Surrogate-model predictions for materials that may not exist.

formula, space group, functional, estimated band gap [eV]
BaY2Mg3, P4/mmm, ML-r2SCAN, 0.0
W₅VC₃, "Cmmm, No. 65", ML-r2SCAN, 0.0
Cu₅AuGe₂, "I4/mmm, No. 139", ML-r2SCAN, 0.0
Ca₃V₂O₈ (tricalcium divanadate), "Pmc2₁, No. 26", ML-r2SCAN, 3.9
GeS2, Pnma, ML-r2SCAN+rVV10, 1.3
La₂ZrCo, "Pmmm, No. 47", ML-r2SCAN, 0.0
C6H14N8NiO2, P21/c, ML-r2SCAN+rVV10, 2.3
Be₁₅Sn₂C₁₅N₃₂, "P1, No. 1", ML-r2SCANh, 3.1
K2Cu(SeS4)2·6H2O, P21/c, ML-r2SCAN, 1.1
Mg₂AlZn₃SiPt₅, "R3̄m, No. 166", ML-r2SCAN, 0.0
Ni₂NH, "I4̄2d, No. 122", ML-r2SCAN, 0.0
UC5O6N2H2, C2/c, ML-r2SCAN+rVV10, 2.4